- amorphous Al45As46Sr9 oxynitride with 15% N: ML-r²SCAN (remark: a learned potential made the glass) formation energy per atom -2.35 eV per atom